Estimated by a model fitted to DFT

At the ML-r2SCAN+rVV10 level, cubic La2Hf2O7(110) on top of cubic Cu3VS4(110) shows a work of separation of 0.79 J/m².
At the ML-r2SCAN+rVV10 level, TaN-terminated ε-Fe2N-type Ta2N(11−21) covered by Au(001) (remark: this method has passed no lab check, and failed one on pairs that react) shows a work of separation of 3.5 J/m².
At the ML-r2SCAN+rVV10 level, Pm-3m LaPd3(110) on P-6m2 NbN(10-10) shows a work of separation of 2.32 J/m².
According to ML-r2SCAN+rVV10, hexagonal Hf5Al3N(10-10) on top of hexagonal Hf5Si3(10-10) has a work of separation of 4.44 J/m².
According to ML-r2SCAN+rVV10, WSi-terminated W5Si3-type W5Si3(110) covered by Ti(0001) (remark: this method has passed no lab check, and failed one on pairs that react) has a work of separation of 5.01 J/m².
According to ML-r2SCAN+rVV10, orthorhombic SiS2(100) on top of wurtzite-derived Mg2PN3(100) has a work of separation of 0.33 J/m².
At the ML-r2SCAN+rVV10 level, P42/mnm TaO2(100) on P-3m1 MgBe2N2(0001) (remark: this method failed a lab check: work of separation) shows a work of separation of 0.91 J/m².
According to ML-r2SCAN+rVV10, tetragonal Zr2Ni(110) on top of CaCu5-type ThIr5(0001) has a work of separation of 6.78 J/m².
According to ML-r2SCAN+rVV10, Ti(0001) on TiO2(110) (brookite structure) (remark: this method failed a lab check: a work of adhesion's change between two substrates) has a work of separation of 3.64 J/m².
At the ML-r2SCAN+rVV10 level, orthorhombic Pd3Te2(021) on top of rhombohedral KHoS2(0001) (remark: this method failed a lab check: work of separation) shows a work of separation of 0.41 J/m².
At the ML-r2SCAN+rVV10 level, tetragonal Sr2TiO4(001) on top of tetragonal BaTe2(101) shows a work of separation of 0.49 J/m².
According to ML-r2SCAN+rVV10, face-centered cubic Ni(100) on top of cubic YH2(111) has a work of separation of 2.73 J/m².
At the ML-r2SCAN+rVV10 level, trigonal Nd2O2S(0001) on top of cubic CaS(100) shows a work of separation of 0.58 J/m².
At the ML-r2SCAN+rVV10 level, CuAu-type NbIr(101) on top of cubic InSb(110) (remark: this method failed a lab check: work of separation) shows a work of separation of 1.84 J/m².
According to ML-r2SCAN+rVV10, Rh(001) on Li3PO4(110) (lithiophosphate structure) (remark: this method failed a lab check: a work of adhesion's change between two substrates) has a work of separation of 0.69 J/m².
At the ML-r2SCAN+rVV10 level, P42/mnm TaO2(100) on P42/mnm SnO2(110) (remark: this method failed a lab check: work of separation) shows a work of separation of 1.95 J/m².
At the ML-r2SCAN+rVV10 level, Cmc21 Sr2Nb2O7(010) on Fm-3m LiBr(100) shows a work of separation of 0.55 J/m².
At the ML-r2SCAN+rVV10 level, trigonal CaMg2Bi2(10-11) on top of trigonal SrMg2Bi2(10-11) shows a work of separation of 0.98 J/m².
At the ML-r2SCAN+rVV10 level, I-4 Zr3Te(100) on P21/c Ca3WO6(001) (remark: this method failed a lab check: work of separation) shows a work of separation of 2.34 J/m².
At the ML-r2SCAN+rVV10 level, hexagonal TaS2(0001) on top of hexagonal ScB2(11-20) shows a work of separation of 1.7 J/m².
According to ML-r2SCAN+rVV10, Al-terminated 211 MAX-type Ti2AlC(0001) covered by Pd(001) (remark: this method has passed no lab check, and failed one on pairs that react) has a work of separation of 5.14 J/m².
At the ML-r2SCAN+rVV10 level, hexagonal Ta3AlC2(0001) on top of monoclinic TaSb2(10-1) shows a work of separation of 2.46 J/m².
At the ML-r2SCAN+rVV10 level, tetragonal Mo2N(001) on top of cubic CsPbBr3(100) (remark: this method failed a lab check: work of separation) shows a work of separation of 1.04 J/m².
According to ML-r2SCAN+rVV10, tetragonal Zr5Te4(100) on top of orthorhombic Ni2Si(100) has a work of separation of 1.7 J/m².